Estimates, from a fitted model

ML-estimated band gap [eV]:
TlMn2I5: 3.1
Sc0.98Ga1.02O3 [R-3c]: 5.4
AgPrSeO: 2.2
Rb2ZnSn3S8: 2.6
BaAg2Si0.96Ge0.04Se3S: 1.9
BeGeP2: 1.8
Ru2Ba3O7: 0.23
BaIn0.06Ga1.94Se4: 3.0